Learned estimates of DFT results (not calculations)

Q: What does ML-r²SCAN give for KIrTeO6 (Imma, orthorhombic)?
A: The m_e* is 1.58 m_e.

Q: What does ML-r²SCAN give for Rb3Nb2NpS6 (P312, trigonal)?
A: The m_e* is 0.81 m_e.

Task: estimate the ML-r²SCAN result for Rb2Sc2O(OH)6 (P3m1, trigonal).
Answer: m_e* 1.20 m_e

Q: What does ML-r2SCAN+rVV10 give for K2TiP2 (Ibam, orthorhombic)?
A: The m_e* is 1.73 m_e.

Task: estimate the ML-r2SCAN+rVV10 result for YLaSe6 (P-1, triclinic).
Answer: m_e* 0.35 m_e

Task: estimate the ML-r2SCAN+U result for NH5PSe2O7 (P21/m).
Answer: m_e* 4.1 m_e

Task: estimate the ML-r²SCAN result for HfIrSb (F-43m).
Answer: m_e* 0.178 m_e

Task: estimate the ML-r²SCAN result for NaCaWReO8 (I-4, tetragonal).
Answer: m_e* 3.3 m_e

Q: What does ML-r²SCAN give for Ba2NiUO6 (Fm-3m)?
A: The m_e* is 22.0 m_e.

Task: estimate the ML-r²SCAN result for Pt3TiO8 (Pm, monoclinic).
Answer: m_e* 1.37 m_e

Task: estimate the ML-r²SCAN result for MgHgSb2 (P21/c, monoclinic).
Answer: m_e* 0.213 m_e

Q: What does ML-r2SCAN+U give for YRuBr6 (Immm, orthorhombic)?
A: The m_e* is 5.9 m_e.

Q: What does ML-r²SCAN give for PuHgAsPS4O4 (P-1, triclinic)?
A: The m_e* is 22.6 m_e.

Q: What does ML-r2SCAN+rVV10 give for Ba3Ge3Pt3I16Br2 (C2/m, monoclinic)?
A: The m_e* is 0.45 m_e.

Q: What does ML-r2SCAN+rVV10 give for Rb3Sr2USe6 (C2/m, monoclinic)?
A: The m_e* is 7.5 m_e.

Q: What does ML-r²SCAN give for NpO(TaO4) (C2/c)?
A: The m_e* is 2.8 m_e.

Task: estimate the ML-r2SCAN+U result for Tl2RbNiF6 (I4/mmm).
Answer: m_e* 2.23 m_e

Q: What does ML-r2SCAN+rVV10 give for Ba4Mo3Se7 (Fm-3m, cubic)?
A: The m_e* is 1.41 m_e.

Task: estimate the ML-r2SCAN+rVV10 result for Rb2LaYSe4 (P2/m).
Answer: m_e* 0.61 m_e

Q: What does ML-r2SCAN+rVV10 give for C20H24Cl4N6Zn2 (P-1, triclinic)?
A: The m_e* is 7.9 m_e.

Task: estimate the ML-HSE06 with spin-orbit coupling where it matters result for Li3SnB5O10 (P-1, triclinic) (carriers: electrons).
Answer: m_e* 1.88 m_e

Q: What does ML-r2SCAN+U give for Zn2BaF6 (R3)?
A: The m_e* is 0.52 m_e.

Q: What does ML-r²SCAN give for RbSrCuTeMoH2 (P-1, triclinic)?
A: The m_e* is 0.98 m_e.

Q: What does ML-r2SCAN+rVV10 give for B19H10O3 (P-1, triclinic)?
A: The m_e* is 5.7 m_e.

Q: What does ML-r²SCAN give for K2LuH3Se2O8 (R-3, rhombohedral)?
A: The m_e* is 1.96 m_e.

Q: What does ML-r2SCAN+rVV10 give for Tb7NiGePb3I20 (P-1)?
A: The m_e* is 3.7 m_e.

Q: What does ML-r²SCAN give for CsBiMoSe5 (P3, trigonal)?
A: The m_e* is 1.64 m_e.

Task: estimate the ML-r2SCAN+rVV10 result for Na7Be2FeS7 (Ibam).
Answer: m_e* 19.2 m_e

Task: estimate the ML-r²SCAN result for LuSc7In21Ga3F48 (P21, monoclinic).
Answer: m_e* 0.99 m_e

Task: estimate the ML-r²SCAN result for GaF3 (Im-3).
Answer: m_e* 0.53 m_e

Q: What does ML-r²SCAN give for Mg2Ti2TeO9 (Pbcm, orthorhombic)?
A: The m_e* is 1.60 m_e.

Q: What does ML-r2SCAN+rVV10 give for Na6PbI8 (Fm-3m, cubic)?
A: The m_e* is 0.60 m_e.